Task: estimate the ML-DFT (r2SCAN) result for an In₄AsP₃(110) slab in I4̄2m.
Answer: r2SCAN-calculated adsorption energy E_ads for OOH 3.4 eV

Task: estimate the ML-RPBE result for the (110) surface of GeSn2S6 in P42/mnm.
Answer: RPBE-calculated oxygen adsorption energy ΔE_O* 1.8 eV

Q: What does an ML model of the study of adsorption in HSE06+D4 (starting from r²SCAN's structures) give for the (100) surface of ZnAlSbS in C2?
A: The energy change on chlorine adsorption using the HSE06 hybrid functional with Grimme's D4 dispersion is -0.9 eV.

Q: What does ML-DFT (r2SCAN) give for a RuSnF₆(110) slab in Fdd2?
A: The F adsorption energy (r2SCAN) is 0.1 eV.